A fitted model's guesses for real and hypothetical materials (not calculations).

Calculations on Sr$_{2}$SeO$_{5}$ in I4mm, tetragonal with ML-r²SCAN shifted to the HSE06 gap yield a n at 589 nm of 1.77.
With ML-r²SCAN+rVV10 shifted to the HSE06 gap, we obtain for Cs4BaV2S8 in Ibam a n at 589 nm of 2.38.
With ML-r²SCAN shifted to the HSE06 gap, we obtain for Fr$_{3}$GeSe$_{3}$O$_{6}$F$_{6}$ in P$\bar{1}$, triclinic a n at 589 nm of 1.67.
With ML-r²SCAN+U+rVV10 shifted to the HSE06 gap, we obtain for ScLiF6 in P21/c a n at 589 nm of 1.59.